Approximate values: calculated results with some random noise added.

This section concerns CdS/Zn0.6875Cd0.3125Se on Zn0.6875Cd0.3125Se(001), whose electron barrier from the first layer into the second in approximate HSE06 with spin–orbit coupling is 0.7 eV.
In this work, the upper bound on the migration barrier (in all three dimensions) for diffusion of the N(O)-V(O) complex in zircon-type hafnium silicate (q = +1) (remark: In r2SCAN a form with the empty site further from the guest, or the host further rearranged, lies up to 0.4 eV below the lowest compact form) at the approximate r2SCAN meta-GGA level is 2.8 eV.
What does approximate r2SCAN meta-GGA give for the unrelaxed work of separation of MoRu on amorphous SiO2 (remark: a learned potential made the glass)? about 1.36 J/m².
For Pm-3m ZrRu (110)/Pbcn CaNb2O6 (100) (remark: this method failed a lab check: a barrier's change between two metals on one substrate), approximate r2SCAN+rVV10 with HSE06 band edges gives the electron barrier as about 1.28 eV.
For C in place of Ge or Si at the interface of Si0.75Ge0.25 on Si(001) (1.69×10¹⁴ per cm²) (remark: the alloy is an ordered stand-in), approximate r2SCAN meta-GGA gives the segregation energy (from the interior of Si) as -0.03 eV.
For a Mg (0001) contact to single-layer HfSe2, the approximate r2SCAN+rVV10 unrelaxed work of separation is about 0.5 J/m².
The transition level below conduction band (0/-1) that approximate HSE06 hybrid DFT assigns to the (S(Si) + Au(Si)) complex in silicon is about 0.08 eV.
Next is the (W(Hf) + Ca(Hf)) complex in m-hafnia, where approximate HSE06 hybrid DFT puts the binding energy (positive if they attract) (Ca_Hf(-2) + W_Hf(0) → Ca_Hf–W_Hf(-2)) at about 0.13 eV.
The value we adopt for the approximate r2SCAN+rVV10 with HSE06 band edges hole barrier from the lower sheet into the upper of a WSi2N4/HfNCl heterobilayer (remark: this method failed a lab check: barrier for holes) is about -1.53 eV.
When the (V(Zr) + W(Hf)) complex in HZO (Pc, monoclinic, ordered alloy) (remark: the host may rearrange around W_Hf–v_Zr(+1); a level of W_Hf–v_Zr may be missing) is treated with approximate HSE06 hybrid DFT, the transition level above valence band (+1/0) is about 1.45 eV.
The approximate r2SCAN meta-GGA segregation energy at the deepest site for Au alloyed with Pb (T = 650 K) is about -0.63 eV.
The approximate HSE06 hybrid DFT functional places the binding energy (positive if they attract) (P_S(-1) + Ti_Mo(-2) → P_S–Ti_Mo(-3)) for the (Ti(Mo) + P(S)) complex in molybdenite (molybdenum disulphide) (P63/mmc, hexagonal) (remark: P_S–Ti_Mo(-3) may not be converged) at -1.41 eV.
With approximate r2SCAN with HSE06 band edges, the hole barrier for Sc3Si5 on Si(001), with segregated Ba (remark: this method failed its lab check) is about 1.01 eV.
In approximate r2SCAN meta-GGA, the segregation energy (from the interior of GaSb) associated with H as an interstitial at the interface of InAs on GaSb(001) (1.33×10¹⁴ per cm²) is -0.02 eV.
The approximate HSE06 hybrid DFT transition level above valence band (+1/0) for the (Mn(Ga) + Ca(Ga)) complex in gallium nitride is about 1.03 eV.
